Estimates, from a fitted model

Columns: ML-estimated Debye temperature [K]; ML-estimated bulk modulus [gigapascals]; ML-estimated melting point [K]; ML-estimated enthalpy of formation [eV/atom]; ML-estimated average atomic volume [Å³]
Nb0.8Co0.8Rh0.2Sb (niobium cobalt rhodium antimonide) is 354 142 1553 -0.40 18.10
Rh-Ru compound Rh0.35Ru0.65 is 506 289 2244 0.02 13.57
Mg-Co-Au compound MgCoAu2 is 244 125 1263 -0.22 15.57
BaCo2Sb2 (barium cobalt antimonide) is 247 56 1384 -0.47 22.9
Ho0.75Yb0.25CoSi is 345 115 1727 -0.74 16.55
NaSn2N2 (sodium tin nitride) (space group R-3m, rhombohedral) is 302 57 1046 -0.17 16.58
Ce-Mo-Rh compound CeMo5Rh is 301 193 1890 -0.13 17.07
Ca-In-Ag-Au compound Ca4InAg0.8058Au0.1422 (space group F-43m, cubic) is 221 32.2 995 -0.38 32.2
Er-Au-Ga compound Er2Au2Ga is 209 100 1557 -0.85 21.3
Ca3Bi4Ni3 is 204 60 1193 -0.53 23.7
Nd-Fe-In compound NdFeIn5 is 232 71 1193 -0.30 22.7
Mo-Co-Pb compound Mo4CoPb3 is 229 123 1306 0.20 18.79
HfZrMo is 225 130 1933 -0.14 20.3
Al4H4 (aluminum hydride) is 530 37.6 698 -0.03 12.46
Mg2Mn3Ag2As4 (magnesium manganese silver arsenide) is 243 59 1237 -0.35 18.94
CdZnAsF is 248 64 1132 -1.12 18.05
Mg-La-Ag compound Mg2LaAg20 is 221 90 1147 -0.08 18.13
Cs5Ho2Zr3Ag3S13 is 212 37.8 1530 -1.63 27.4
Pb-Bi-Pd compound Pb0.18Bi1.82Pd is 155 71 791 -0.23 24.8
Ba-Ga-Pt compound Ba3Ga9Pt5 is 231 83 1289 -0.74 20.8
Ge4WZr is 405 147 1627 -0.34 16.53
Sm-Al-Pt compound SmAl10Pt2 is 386 105 1529 -0.56 17.46
Au0.1Pd0.9Te2 (gold palladium telluride) (space group P-3m1, trigonal) is 207 63 996 -0.29 24.1
Ba3Er2(AsS4)4 (space group Pbcn, orthorhombic) is 230 31.6 1114 -1.15 25.4
Li0.3TaS0.8Se1.2 is 216 69 1567 -1.12 19.78
Cu3SnP7 (copper tin phosphide) is 387 79 1040 -0.16 17.91
YPd2S2 (yttrium palladium sulfide) is 254 107 1539 -1.20 18.23
NdMo2Ge2C is 351 153 1887 -0.45 16.49
Nb4.77Te3.68Se0.32 is 256 87 1747 -0.48 21.6
BaRu2Si2 (barium ruthenium silicide) is 294 71 1841 -0.66 20.4
ScAgAs2 is 285 87 1268 -0.69 18.64
V-Nb compound V0.83Nb0.17 is 340 165 1970 -0.05 14.58